# Surrogate-model predictions for real and hypothetical materials (not first-principles results)

ML-r2SCAN run on Pd [Fm-3m], dilute Sb solute finished: heat of solution from its element = -1.73 eV
ML-r²SCAN+rVV10 run on monolayer phosphorene/Bi(01-12) interface finished: unrelaxed work of separation = 0.40 J/m²
ML-r²SCAN+rVV10 with HSE06 band edges run on K2SnCl6(110) [Fm-3m] grown on SrBi2Ta2O9(100) [Cmc21] finished: valence offset (film less substrate) = -0.50 eV
ML-r²SCAN+rVV10 with HSE06 band edges run on HfN(100) [Fm-3m]/BaZrO3(100) [Pm-3m] contact (remark: this method failed a lab check) finished: electron barrier = 0.12 eV